## C4H8F2O [C2/c]
ML-r2SCAN+rVV10 results
formation energy from the elements: -0.61 eV per atom

## Pr$_{3}$Cu$_{2}$P$_{6}$Pt$_{24}$Au$_{7}$ [R3m]
ML-r2SCAN meta-GGA results
formation energy from the elements: -0.54 eV per atom

## Ca$_{8}$Lu$_{15}$AuO$_{32}$ [Cm]
ML-r2SCAN meta-GGA results
formation energy from the elements: -3.46 eV per atom

## LaNiRhIn [R3m]
ML-r2SCAN meta-GGA results
formation energy from the elements: -0.52 eV per atom